Ag2O3 (Fdd2) by ML-DFT (r2SCAN) => static dielectric constant κ 13.5
Pb2HgO2Cl2 (C2/m, #12) by ML-DFT (r2SCAN) => static dielectric constant κ 26.6
Ca3In4SnC2O6 (C2/c, #15) by ML-DFT (r2SCAN) => static dielectric constant κ 17.5
Zn2Cd3Hg3Te8 (P21/c) by ML-r2SCAN and r2SCAN+rVV10 => static dielectric constant κ 14.5